compound, symmetry, functional, result
TmNbAl4Fe2Pt11, Fddd, ML-r2SCAN, plasma energy ħω_p 2.7 eV
Zn3Ni3Hf2, "Pmmm, orthorhombic", ML-r2SCAN, plasma energy ħω_p 4.1 eV
LaHf8H4, Fm-3m, ML-r2SCAN, Drude plasma frequency calculated with r2SCAN 3.0 eV
Cr11IrTi, "C2/m, monoclinic", ML-r2SCAN, plasma energy ħω_p 1.8 eV
Zn12Al8NpSr2, "I222, orthorhombic", ML-r2SCAN, plasma energy ħω_p 3.2 eV
PdPbBi, F-43m, ML-r2SCAN, plasma energy ħω_p 5.9 eV
Zr4GaSi4Pt5, "C2/m, monoclinic", ML-r2SCAN, plasma energy ħω_p 2.5 eV
Au5Ir2Sn2AgNb, "P-62m, hexagonal", ML-r2SCAN, plasma energy ħω_p 3.9 eV
InNb2Ta, "P4/mmm, tetragonal", ML-r2SCAN, plasma energy ħω_p 3.8 eV
Sc7Bi2Rh2, "C2/m, monoclinic", ML-r2SCAN, plasma energy ħω_p 1.7 eV
Bi3La4Ca2Sr2N3, "C2, monoclinic", ML-r2SCAN+rVV10, plasma energy ħω_p 2.0 eV
Tc8BC, "P-6m2, hexagonal", ML-r2SCAN, plasma energy ħω_p 5.3 eV
CuCo5Sc6, "Immm, orthorhombic", ML-r2SCAN, plasma energy ħω_p 4.0 eV
YMn3V2, "R-3m, rhombohedral", ML-r2SCAN, plasma energy ħω_p 2.7 eV
Hf2O, P-31m, ML-r2SCAN, plasma energy ħω_p 2.7 eV
Ru5WZn4, "P4/mmm, tetragonal", ML-r2SCAN, plasma energy ħω_p 5.4 eV